Estimates, from a fitted model

Each compound, then its ML-estimated coefficient of thermal expansion [×10⁻⁶ K⁻¹]
Bi2Se2O7: 16.3
GePd2: 17.0
Sc0.4Zr0.6Al3: 13.6
CrN8Si6: 3.8
Mn3Al0.92Si0.08 (#194): 15.9
CaIn2Sb2: 14.7
Mn3.59Ge0.41: 16.0
Ba2FeH6: 15.0
CdO2Zn (#166): 12.0
CuGeN2: 6.5
Ge136Na24: 13.5
Lu1.9Yb0.1O3: 7.7
AlGeRu6C4: 8.2
Cd2Ge: 18.5
FeO6RbSi2: 9.9
Na3Se6Tl8: 26.6
Bi2Mn: 19.9
Fe3H6O14RbS2: 15.0
CRh2Sm: 8.9
SrBePI: 17.8
S0.02Li0.98: 45.1
Ba3Ge2P4 (P21/c): 11.7
Eu2Ir4O17SSm2: 5.8
Fe2HfO5: 8.4